Values estimated by a neural network for known or invented materials (not simulated directly).

Compound; Symmetry; Case; Method; Energy of formation [eV]
Zn2GeS4; I-42m, no. 121; neutral S-site vacancy (VS), under sulfur-rich conditions; ML-HSE06+D3; 2.3
Ti5VN8; F-43m, no. 216; neutral N-site vacancy (v(N)), under nitrogen-rich conditions; ML-r2SCAN; 1.1
Ag5Au3Si2; Imma, no. 74; neutral Ag-site vacancy (VAg), under silver-rich conditions; ML-r2SCAN; 0.4
Sr3Eu9Zn8As12N4; Pmm2, no. 25; neutral As-site vacancy (VAs), under arsenic-rich conditions; ML-r2SCAN+rVV10; 2.2
Zr2NbN3; Cmcm, no. 63; neutral N-site vacancy (VN), under nitrogen-rich conditions; ML-r2SCAN; 2.6
YZn2Si2; I4/mmm, no. 139; neutral Zn-site vacancy (VZn), under zinc-rich conditions; ML-r2SCAN; -0.3
Ba2GdFe3O8; P4/mmm, no. 123; neutral Fe-site vacancy (VFe), under iron-rich conditions; ML-r2SCAN+U; 5.1
Ta2VC3; C2/m, no. 12; neutral C-site vacancy (v(C)), under carbon-rich conditions; ML-r2SCAN; 0.3
ordered Cs1.5Rb0.5HfO3; Ama2, no. 40; neutral O-site vacancy (VO), under oxygen-rich conditions; ML-r2SCAN; 6.1
PtCr7N8; P4/mmm; neutral N vacancy, N-rich; ML-r2SCAN; 0.4
monoclinic Gd2WO6; -; neutral W-site vacancy (VW), under tungsten-rich conditions; ML-r2SCAN; 14.0
Na3Ta4Zn5Co6; P-3; neutral Co vacancy, Co-rich; ML-r2SCAN; 1.0
SnAs; Fm-3m, no. 225; neutral As-site vacancy (VAs), under arsenic-rich conditions; ML-r2SCAN+rVV10; 1.0
Rb2Li2Al3Cd6Ag3Te14; P1; neutral Ag vacancy, Ag-rich; ML-r2SCAN+rVV10; 0.7
Ag2CoSiS4; Pc, no. 7; neutral S-site vacancy (VS), under sulfur-rich conditions; ML-r2SCAN; 2.5
Na7W8O24; R3, no. 146; neutral O-site vacancy (VO), under oxygen-rich conditions; ML-r2SCAN; 5.7